Properties predicted by machine learning for materials that may not exist (not simulated directly):

We ran ML-r2SCAN+rVV10 on Rb2CuBr3Cl (Amm2) and found that its me* along c is 8 m₀. We ran ML-r2SCAN on orthorhombic indium(III) arsenate (Cmcm, #63) and found that its me* along c is 0.3 m₀. We ran ML-r2SCAN+rVV10 on Nb9Ag3P2F64 (C2) and found that its me* along c is 17 m₀. We ran ML-r2SCAN on rhombohedral FrPb2IO6 (R3, #146) and found that its me* along c is 1.3 m₀. We ran ML-r2SCAN+rVV10 on C7H6TlN4S2 (Pm) and found that its me* along c is 3 m₀. When orthorhombic Ga2SiO4Se (Pbcm, #57) is calculated with ML-r2SCAN, the me* along c is 0.3 m₀. When triclinic Sr7Mn4Ga6Co3O24 (P-1, #2) is calculated with ML-r2SCAN+U, the me* along c is 0.6 m₀. When ZnMn4O8 (R-3m) is calculated with ML-r2SCAN+U, the me* along c is 3 m₀. We ran ML-r2SCAN+rVV10 on orthorhombic Ga2Te2Se (Imm2, #44) and found that its me* along c is 0.3 m₀. When orthorhombic RbFrUS4 (Cmcm, #63) is calculated with ML-r2SCAN+rVV10, the me* along c is 5 m₀. We ran ML-r2SCAN+rVV10 on Ba2CaSe3 (Immm) and found that its me* along c is 0.5 m₀. When orthorhombic CsLuZnS3 (Cmcm, #63) is calculated with ML-r2SCAN, the me* along c is 1.0 m₀. We ran ML-r2SCAN+rVV10 on orthorhombic Al3Ga2Rh3O12 (Ccc2, #37) and found that its me* along c is 2.7 m₀. When monoclinic RbV3O8 (P2_1/m, #11) is calculated with ML-r2SCAN, the me* along c is 8 m₀. When monoclinic SrBe2P2 (Pc, #7) is calculated with ML-r2SCAN, the me* along c is 0.8 m₀. We ran ML-r2SCAN on LaSi3N5 (P212121) and found that its me* along c is 6 m₀.